Within ML-r2SCAN with hybrid band edges, an Al$_{0.7}$Ca$_{0.3}$O$_{1.35}$ gate dielectric on InGaAs$_{2}$ (remark: a learned potential made the glass; this method failed a lab check) is found to have a barrier height for electrons going from InGaAs$_{2}$ to Al$_{0.7}$Ca$_{0.3}$O$_{1.35}$ of 3.00 eV.
Within ML-r2SCAN with hybrid band edges, an Y$_{0.6}$Zr$_{0.4}$Te$_{1.03}$N$_{0.44}$ gate dielectric on 4H-SiC (remark: a learned potential made the glass; this method failed a lab check) is found to have a barrier height for electrons going from 4H-SiC to Y$_{0.6}$Zr$_{0.4}$Te$_{1.03}$N$_{0.44}$ of 0.02 eV.